These calculated values have been blurred a little, so none is exact

{"formula": "monoclinic HfO2", "case": "Y_Hf-Li_i pair", "xc": "approximate HSE06", "remark": "some electrons of Y_Hf–Li_i(-2) may be the host's own; some electrons of Li_i(-1) may be the host's own", "Fermi-level-dependent binding energy at the conduction band's bottom [eV]": -0.15}
{"formula": "Si", "sg": "Fd-3m", "case": "As migration by the vacancy mechanism, diamond-cubic, on Si's site, paired with a vacancy of Si, charge -1, unpaired electrons: 2", "xc": "approximate HSE06", "remark": "If the spin changes on the way, to 0 unpaired electrons, the barrier in r2SCAN could be as low as 1.15 eV; If the spin changes on the way, to 0 unpaired electrons, the barrier in HSE06 could be as low as 1.19 eV", "migration enthalpy (in all three dimensions) [eV]": 1.53}
{"formula": "wurtzite GaN", "case": "Al substituting for Ga next to Sc substituting for Ga", "xc": "approximate HSE06", "defect-pair binding energy for Al_Ga(0) + Sc_Ga(0) → Al_Ga–Sc_Ga(0) [eV]": -0.02}
{"formula": "Hf0.5Zr0.5O2 in hafnia's polar orthorhombic form, with Hf and Zr in alternate (001) planes", "case": "H interstitial with the F_O substitutional defect as its nearest neighbour", "xc": "approximate HSE06", "binding energy in the neutral charge state [eV]": 2.79}
{"formula": "4H-SiC", "case": "one C atom in place of a host Si atom as a nearest neighbour of F occupying one C site", "xc": "approximate HSE06", "+2/+1 level, VBM-referenced [eV]": 1.91}
{"formula": "α-quartz SiO2", "case": "Al_Si-F_i pair", "xc": "approximate HSE06", "remark": "Al_Si–F_i(0) can rearrange into a lower defect; Al_Si–F_i can rearrange into a lower defect; F_i can rearrange into a lower defect", "E_B (neutral) [eV]": 1.67}
{"formula": "α-Al2O3", "sg": "R-3c", "case": "complex of the N_O substitutional defect and substitutional Zn on the Al site at nearest-neighbour separation", "xc": "approximate HSE06", "remark": "N_O–Zn_Al(+4) may not be converged; the host may rearrange around N_O–Zn_Al(+3)", "thermodynamic charge transition level (+4/+3) from the valence band [eV]": 0.59}
{"formula": "baddeleyite (ZrO2)", "case": "nearest-neighbor pair of a Mg atom occupying a Zr site and substitutional C on the O sublattice", "xc": "approximate HSE06", "remark": "the host may rearrange around C_O–Mg_Zr(+6); C_O–Mg_Zr(+6) may not be converged; C_O(+6) may not be converged", "binding energy of the pair in charge state +6 [eV]": 1.68}